Machine-learning estimates for materials that may not exist (not simulated directly):

formula	method	remark	unrelaxed work of separation [J m⁻²]
film of largely disordered PdY on a-ZrO2	ML-r2SCAN meta-GGA	a learned potential made the glass	4.20
film of crystalline AuTiN2 on a-ZrO2	ML-r2SCAN meta-GGA	a learned potential made the glass	1.97
PdZn on amorphous HfO2	ML-r2SCAN meta-GGA	a learned potential made the glass	1.10
film of LuW on a-ZrO2, with 2 O/nm² at the interface	ML-r2SCAN meta-GGA	a learned potential made the glass	4.45
film of CaIn on a-ZrO2	ML-r2SCAN meta-GGA	a learned potential made the glass	2.73
LuTi on amorphous ZrO2	ML-r2SCAN meta-GGA	a learned potential made the glass	4.69
film of Tl3Ir on a-HfO2, with 4.5 O/nm² at the interface	ML-r2SCAN meta-GGA	a learned potential made the glass	1.91
crystalline Co3Tc on amorphous HfO2	ML-r2SCAN meta-GGA	a learned potential made the glass	1.98